Machine-learning estimates, not calculations

Q: What does ML-HSE06 give for a V_Hf-Li_Hf pair in m-HfO2?
A: The Eb (Li_Hf^{×} + V_Hf^{×} ⇌ (Li_Hf-V_Hf)^{×}, positive means attraction) is 1.35 eV.

Q: What does estimated HSE06 give for a Nb_Si-Ga_Si pair in alpha-quartz SiO2?
A: The Eb (Ga_Si′ + Nb_Si^{•} ⇌ (Ga_Si-Nb_Si)^{×}, positive means attraction) is 1.2 eV.